# A fitted model's guesses for materials that may not exist (not first-principles results)

formula  space group  case  method  remark  result
rhombohedral Ba₂NiSO₆  R3, #146  -  ML-HSE06 hybrid DFT  -  estimated electronic band gap 4.53 eV
tetragonal ordered AlAs₀.₅P₀.₅  P-4m2, #115  temperature: 300  ML-r2SCAN meta-GGA  -  isotopically pure average lattice thermal conductivity at 300 K (r2SCAN, BTE) 70 W/(m·K)
orthorhombic HfZrNbZn  Amm2, #38  -  ML-r2SCAN, quasi-harmonic to first order  -  average linear CTE at 300 K (r2SCAN) 8.5 ppm/°C
amorphous Al₂O₃ covered by crystalline VWC₂  -  -  ML-r2SCAN meta-GGA  a learned potential made the glass; this method failed a lab check  EWF 4.27 eV
amorphous Ti71Si29 oxide  -  -  ML-r2SCAN+rVV10  a learned potential made the glass  Young's modulus E 93 GPa
In₀.₇₅Al₀.₂₅As₀.₃₁₂₅P₀.₁₂₅Sb₀.₅₆₂₅/Al₀.₆₂₅Ga₀.₃₇₅As₀.₃₇₅Sb₀.₆₂₅ interface (substrate: In₀.₇₅Al₀.₂₅As(001))  -  -  ML-HSE06 with spin–orbit coupling  this method failed a lab check  valence band step from Al₀.₆₂₅Ga₀.₃₇₅As₀.₃₇₅Sb₀.₆₂₅ to In₀.₇₅Al₀.₂₅As₀.₃₁₂₅P₀.₁₂₅Sb₀.₅₆₂₅ 0.26 eV
monolayer antimonene on Sn(100)  -  -  ML-r2SCAN+rVV10 with HSE06 band edges  this method failed a lab check  barrier height ΦBn 0.74 eV
tetragonal Cs₈ZnIn₁₀  P4/nnc, #126  -  ML-r2SCAN meta-GGA  -  average electron effective mass 0.67 m0
monoclinic Rb₂GeTeS₂  C2/m, #12  Ge-on-Rb antisite (Ge_Rb), in the growth environment that most promotes this defect  ML-r2SCAN with HSE06 band edges  further charges may be stable  defect formation energy E^f for a mid-gap Fermi level 1.34 eV
MgB₂(10-10) on a CaS(100) substrate  -  -  ML-r2SCAN+rVV10 with HSE06 band edges  this method failed a lab check  barrier height ΦBn 0.93 eV
amorphous Sc42Se37La21 oxynitride with 25% N  -  -  ML-HSE06 hybrid DFT  a learned potential made the glass  estimated Eg including tail states 3.69 eV
Zn2MgC6O6N6  R-3  Zn on Mg's site  ML-r2SCAN with HSE06 band edges  further charges may be stable  ε(+1/0) − Ev 0.65 eV
tetragonal ordered AlSb₀.₅P₀.₅  P-4m2, #115  -  ML-HSE06 hybrid DFT  -  high-frequency relative permittivity 8.7
Ca₀.₅Pb₀.₅Zr₀.₅Ge₀.₅O₃/BaGe₀.₇₅Sn₀.₂₅O₃ interface (substrate: KTaO₃(001))  -  -  an ML model of a dielectric-dependent hybrid with spin–orbit coupling  this method failed a lab check  conduction band step from Ca₀.₅Pb₀.₅Zr₀.₅Ge₀.₅O₃ to BaSn₀.₂₅Ge₀.₇₅O₃ -3.58 eV
tetragonal Ba₃Sn₂  P4₃2₁2, #96  Pr substituting for Sn (Pr_Sn), in the growth environment that most promotes this defect  ML-r2SCAN with HSE06 band edges  further charges may be stable  defect formation energy E^f for a mid-gap Fermi level 1.84 eV
Li7BiP2Os2O16  P-3m1  -  ML-r2SCAN meta-GGA  -  effective mass (holes) 4.4 m0